ML estimates for possibly hypothetical materials (not simulated directly)

At the ML-r2SCAN with HSE06 band edges level, a film of NbH₂ on 3C-SiC(100) (remark: this method failed a lab check) shows an n-type barrier height of 0.4 eV.